Source of all values: a machine-learned model estimating the named method's output, not calculations or measurements. Some random noise has been added.

For Mg at a site normally held by Si at the boundary between Si(111) and a film of PdCu3 (remark: an idealized interface), the ML-r2SCAN dopant segregation energy is -3.3 eV.
In ML-r2SCAN, the interface segregation energy (lowest-energy interface site minus semiconductor bulk site) associated with a single Fe interstitial at the interface of Hf3Si2 on Si(111) (remark: an idealized interface) is about -2.6 eV.
In ML-HSE06, the complex binding energy (sum of the two neutral formation energies minus that of the neutral pair) associated with Se substituting for O in the first coordination shell of the Au interstitial in MgO is about 0.7 eV.
For the W interstitial in the first coordination shell of an extra Mo atom between lattice sites in BeO, we find the ML-HSE06 pair stabilization energy (energy saved by combining two neutral defects into a neutral complex) to be 0.6 eV.
For the CoAl(110)/TaN(11-20) (ε-TaN structure) junction incorporating a sheet density of 1.4e15 Cl atoms per cm² (remark: not checked against measurements), we find the ML-r2SCAN relaxed work of separation to be 1.30 J/m².
If ML-r2SCAN is used for the Co(0001)/TiN(110) (rock salt structure) interface after the addition of 0.17 ML of P (remark: not checked against measurements), the resulting relaxed adhesion energy (work per area to split the interface, minimized over which surface keeps the impurity) is 3.0 J/m2.
